Crystal	Space group	Method	Result
Fe₉Ge₇(110) surface	Pm3̄m, no. 221	ML-RPBE	ΔE_H (RPBE) -0.44 eV
Mg₂CdTe₃	P4₂/mmc, no. 131	ML-DFT-HSE06	estimated bandgap 2.47 eV